{"formula": "niobium pentoxide (111)–scandium trialuminide (111) interface", "xc": "ML-r²SCAN+rVV10", "remark": "this method failed a lab check", "separation work [J/m^2]": 1.4}
{"formula": "MoSi-terminated pentamolybdenum trisilicide (110)–chromium (110) interface", "xc": "ML-r²SCAN+rVV10", "remark": "this method failed a lab check", "separation work [J/m^2]": 4.4}
{"formula": "thorium dioxide (110)–titanium aluminide (101) interface", "xc": "ML-r²SCAN+rVV10", "remark": "this method failed a lab check", "separation work [J/m^2]": 1.4}
{"formula": "corundum-structured indium oxide (01−12)–magnesium (0001) interface", "xc": "ML-r²SCAN+rVV10", "remark": "this method failed a lab check", "separation work [J/m^2]": 2.3}
{"formula": "aluminum phosphate (10−12)–antimony (0001) interface", "xc": "ML-r²SCAN+rVV10", "remark": "this method failed a lab check", "separation work [J/m^2]": 0.2}
{"formula": "TaN-terminated ditantalum nitride (−12−11)–indium (101) interface", "xc": "ML-r²SCAN+rVV10", "remark": "this method failed a lab check", "separation work [J/m^2]": 2.3}
{"formula": "Cd(0001) on NbSi2(0001) (C40 structure)", "xc": "ML-r²SCAN+rVV10", "remark": "this method failed a lab check", "separation work [J/m^2]": 1.7}
{"formula": "strontium orthotitanate (001)–CuAu (101) interface", "xc": "ML-r²SCAN+rVV10", "remark": "this method failed a lab check", "separation work [J/m^2]": 0.9}
{"formula": "molybdenum dioxide (010)–osmium (0001) interface", "xc": "ML-r²SCAN+rVV10", "remark": "this method failed a lab check", "separation work [J/m^2]": 2.1}
{"formula": "TaN-terminated tungsten carbide-structured tantalum nitride (10−11)–lead (001) interface", "xc": "ML-r²SCAN+rVV10", "remark": "this method failed a lab check", "separation work [J/m^2]": 1.5}
{"formula": "lanthanum scandate (001)–rhodium (001) interface", "xc": "ML-r²SCAN+rVV10", "remark": "this method failed a lab check", "separation work [J/m^2]": 1.9}
{"formula": "Ca(111) on Nb2O5(100) (B-type pentoxide structure)", "xc": "ML-r²SCAN+rVV10", "remark": "this method failed a lab check", "separation work [J/m^2]": 2.9}
{"formula": "V-terminated trivanadium silicide (001)–chromium (110) interface", "xc": "ML-r²SCAN+rVV10", "remark": "this method failed a lab check", "separation work [J/m^2]": 4.2}
{"formula": "Ru-terminated ruthenium monosilicide (111)–lead (111) interface", "xc": "ML-r²SCAN+rVV10", "remark": "this method failed a lab check", "separation work [J/m^2]": 1.7}
{"formula": "tungsten trioxide (001)–molybdenum (110) interface", "xc": "ML-r²SCAN+rVV10", "remark": "this method failed a lab check", "separation work [J/m^2]": 1.9}
{"formula": "aluminum fluoride (11−20)–osmium (0001) interface", "xc": "ML-r²SCAN+rVV10", "remark": "this method failed a lab check", "separation work [J/m^2]": 0.3}